Estimated by a model fitted to DFT

Task: estimate the ML-predicted r²SCAN+rVV10 result for P63/mmc La(0001)/I-42d CaGeN2(001) (remark: this method failed a lab check: work of separation).
Answer: W_sep 2.5 J/m2

Task: estimate the ML-predicted r²SCAN+rVV10 result for P63/mmc Zr(10-11)/P4/nmm Ba2OTe(001) (remark: this method failed a lab check: work of separation).
Answer: W_sep 0.9 J/m2

Task: estimate the ML-predicted r²SCAN+rVV10 result for P63/mcm Hf5Ge3(0001)/Fm-3m Cu(100).
Answer: W_sep 3.5 J/m2

Q: What does ML-predicted r²SCAN+rVV10 give for Pm-3m ScRh3(111)/C2/m Y2Si2O7(110) (remark: this method failed a lab check: work of separation)?
A: The W_sep is 1.4 J/m2.

Task: estimate the ML-predicted r²SCAN+rVV10 result for P63/mcm Mn5Ge3(10-10)/P6/mmm YSi2(10-10).
Answer: W_sep 2.1 J/m2

Q: What does ML-predicted r²SCAN+rVV10 give for Fm-3m Cu(110) on Fd-3m Bi2Ru2O7(110)?
A: The W_sep is 2.2 J/m2.

Task: estimate the ML-predicted r²SCAN+rVV10 result for I-43m Li3NbO4(110)/Fm-3m NaBr(110).
Answer: W_sep 0.5 J/m2

Task: estimate the ML-predicted r²SCAN+rVV10 result for P-6m2 LiPd(0001) on P4/mbm RbAlF4(100) (remark: this method failed a lab check: work of separation).
Answer: W_sep 0.7 J/m2

Q: What does ML-predicted r²SCAN+rVV10 give for R-3m PdCoO2(01-12)/Im-3m Ta(100)?
A: The W_sep is 3.9 J/m2.

Task: estimate the ML-predicted r²SCAN+rVV10 result for P63mc PbI2(0001) [4H polytype]/R-3m NaLuS2(10-14).
Answer: W_sep 0.3 J/m2

Task: estimate the ML-predicted r²SCAN+rVV10 result for P63/mmc Ru(0001)/P6322 Ni3N(11-21).
Answer: W_sep 4.6 J/m2

Q: What does ML-predicted r²SCAN+rVV10 give for I4/mmm Gd2BiO2(001)/Fd-3m HfW2(111)?
A: The W_sep is 3.4 J/m2.